{"compound": "KNdCr2O8", "space_group": "Pbcn", "system": "interstitial H", "method": "ML-HSE", "remark": "further charges may be stable; 4f levels left out", "(0/-) charge transition level above the VBM [eV]": 3.84}
{"compound": "SrNb2O6", "space_group": "P21/c", "system": "W on Nb's site", "method": "ML-r²SCAN with HSE06 band edges", "remark": "further charges may be stable", "(0/-) charge transition level above the VBM [eV]": 4.30}
{"compound": "Ca2LaNbO6", "space_group": "Pc, No. 7", "system": "manganese on the niobium site", "method": "ML-r²SCAN with HSE06 band edges", "remark": "further charges may be stable", "(0/-) charge transition level above the VBM [eV]": 1.35}
{"compound": "lead(II) oxide", "space_group": "Fm-3m, No. 225", "system": "vacant lead site", "method": "ML-HSE", "remark": "further charges may be stable", "(0/-) charge transition level above the VBM [eV]": 0.07}
{"compound": "NaCrGeSe3", "space_group": "P21/m", "system": "Ge vacancy", "method": "ML-r²SCAN+rVV10 with HSE06 band edges", "remark": "further charges may be stable", "(0/-) charge transition level above the VBM [eV]": 0.10}
{"compound": "Ca4LaP8", "space_group": "C2/m, No. 12", "system": "arsenic on the phosphorus site", "method": "ML-r²SCAN with HSE06 band edges", "remark": "further charges may be stable", "(0/-) charge transition level above the VBM [eV]": 1.49}
{"compound": "Al2N6Th3", "space_group": "R-3c, No. 167", "system": "magnesium on the aluminum site", "method": "ML-DD-RSH-CAM", "remark": "further charges may be stable", "(0/-) charge transition level above the VBM [eV]": 0.36}
{"compound": "RbSn2(AsO4)3", "space_group": "R-3", "system": "Rb vacancy", "method": "ML-HSE", "remark": "further charges may be stable", "(0/-) charge transition level above the VBM [eV]": 0.76}